| compound | symmetry | theory | lowest unscreened intraband plasma energy over electric-field directions [eV] |
|---|---|---|---|
| Ga8 Pd1 | I4/mmm | ML-r2SCAN | 8.57 |
| As2 O8 Pd3 | Cmmm | ML-r2SCAN | 0.62 |
| ScZr2Ta | Cmcm | ML-r2SCAN | 2.91 |
| Ga1 Rh6 Ti1 | P4/mmm | ML-r2SCAN | 4.45 |
| Au3HfZr4 | Pmm2 | ML-r2SCAN | 2.03 |
| Al3 Ge2 Na3 Pt1 | P-62m | ML-r2SCAN | 2.90 |
| Fe5 Rh4 Ti4 | I4/m | ML-r2SCAN | 2.65 |
| Ge4 Ti4 V3 | C2/m | ML-r2SCAN | 1.71 |
| Y8GaAu3 | P63/mmc | ML-r2SCAN | 1.42 |
| In2 Ir4 S2 Se1 | P2/m | ML-r2SCAN | 1.82 |
| Al2 Co6 Mo1 Pt26 Ti1 | Amm2 | ML-r2SCAN | 2.63 |
| ZrCdPt2Au10 | Imm2 | ML-r2SCAN | 3.55 |